Machine-learning estimates, not calculations

ML-predicted HSE gives Ca on In's site next to Ti on In's site in zinc-blende InP [F-43m] an E_b (positive means attraction) for (Ca_In-Ti_In)⁻ from Ca_In⁻ + Ti_In⁰ of 0.07 eV.

ML-predicted HSE predicts that a defect pair of a K atom occupying a Si lattice site and an As atom occupying a Si lattice site in α-quartz silica [P3221] has an E_b (positive means attraction) for (As_Si-K_Si)⁺ from As_Si⁺ + K_Si⁰ of 1.31 eV.

ML-estimated HSE gives a defect pair of a Zn atom occupying an Al lattice site and an As atom occupying an Al lattice site in sapphire (alumina) an E_b (positive means attraction) for neutral pair from neutral constituents of 3.37 eV.

surrogate HSE predicts that Al on Si's site next to Au on Si's site in zinc-blende SiGe [F-43m] (an ordered alloy) has an E_b (positive means attraction) for (Al_Si-Au_Si)⁰ from Al_Si⁻ + Au_Si⁰ + h⁺ of 0.25 eV.

estimated HSE gives Hf on Al's site next to I on O's site in rhombohedral LaAlO3 [R-3c] an E_b (positive means attraction) for (Hf_Al-I_O)⁺ from Hf_Al⁺ + I_O⁺ + e⁻ of -0.02 eV.

estimated HSE predicts that a defect pair of the Co interstitial and a Ge atom occupying a B lattice site in c-boron nitride has an E_b (positive means attraction) for Fermi level in the middle of the gap of -0.87 eV.

ML-predicted HSE predicts that a defect pair of the K interstitial and the H interstitial in diamond cubic silicon has an E_b (positive means attraction) for neutral pair from neutral constituents of 1.47 eV.

ML-predicted HSE gives C on Be's site next to Sc on Be's site in wurtzite BeO [P63mc] an E_b (positive means attraction) for (C_Be-Sc_Be)⁵⁻ from C_Be⁴⁻ + Sc_Be⁻ of 2.44 eV.

ML-predicted HSE gives a defect pair of a W atom occupying a Ga lattice site and a Ge atom occupying a Ga lattice site in monoclinic gallium oxide an E_b (positive means attraction) for (Ge_Ga-W_Ga)³⁺ from Ge_Ga⁺ + W_Ga²⁺ of -0.7 eV.

ML-estimated HSE gives a defect pair of a Nb atom occupying a Ti lattice site and a Cl atom occupying an O lattice site in rutile titanium dioxide an E_b (positive means attraction) for Fermi level at the host's own trapped hole's level of -0.2 eV.

ML-predicted HSE predicts that a defect pair of a missing C atom and a Pt atom occupying a C lattice site in 4H-silicon carbide has an E_b (positive means attraction) for neutral pair from neutral constituents of 2.87 eV.

ML-HSE predicts that a defect pair of the N interstitial and a Si atom occupying an O lattice site in monoclinic zirconia has an E_b (positive means attraction) for neutral pair from neutral constituents of 2.88 eV.

ML-HSE predicts that a defect pair of a N interstitial and a Fe atom occupying an Al lattice site in wurtzite aluminum nitride [P63mc] has an E_b (positive means attraction) for Fermi level at the conduction band minimum of -0.54 eV.

estimated HSE predicts that Be on Si's site next to Sn on Si's site in beta-Si3N4 [P63/m] has an E_b (positive means attraction) for (Be_Si-Sn_Si)⁴⁻ from Be_Si²⁻ + Sn_Si²⁻ of -1.39 eV.

ML-estimated HSE predicts that Li on Y's site next to Se on O's site in cubic Y2O3 [Ia-3] has an E_b (positive means attraction) for (Li_Y-Se_O)²⁻ from Li_Y²⁻ + Se_O⁰ of 1.05 eV.

ML-predicted HSE gives a defect pair of the Be interstitial and the Be interstitial in wurtzite gallium nitride an E_b (positive means attraction) for (Be_i-Be_i)⁴⁺ from Be_i²⁺ + Be_i²⁺ of -1.53 eV.